crystal	method	result
lithium(110) on top of ruthenium diboride (110), lattice match 3	ML-r²SCAN+rVV10	work function difference (Li minus RuB2) -2.07 eV
I41md NbAs(001) on Fd-3m Bi2Ir2O7(100)	ML-r²SCAN+rVV10	work function difference (NbAs minus Bi2Ir2O7) -0.59 eV